1. Er2CoSi2 (C2/m): ML-r2SCAN meta-GGA E 183 GPa
2. Pd2B (Pnnm), neutral boron vacancy defect (VB), B-rich growth conditions: ML-r2SCAN meta-GGA formation energy of the unrelaxed defect 0.88 eV
3. BaCr(TaO4)2 (C2/m): ML-r2SCAN+U F_vib(298 K) 35 meV/atom
4. Sr2Y2PtZnPb2 (P-4m2): ML-r2SCAN meta-GGA total magnetic moment per atom 0.000 μB per atom
5. SrLaGe (Pnma): ML-r2SCAN meta-GGA ε_2^inter(3 eV) 12.2
6. PmO (Fm-3m): ML-r2SCAN+rVV10 reflectance at a wavelength of 633 nm 88.1 %
7. Cs2PdI2Cl4 (I4/mmm), at 300 kelvin: ML-r2SCAN+rVV10 100 × τ_4ph⁻¹/τ_total⁻¹ for heat-carrying modes 19.3
8. C4H5RuN9 (P21/c): ML-r2SCAN+rVV10 estimated a_V (lowest direct gap) 0.45 eV